At the ML-HSE06 level, VNiTe₂ (Pmna) shows an estimated band gap of 0.00 eV.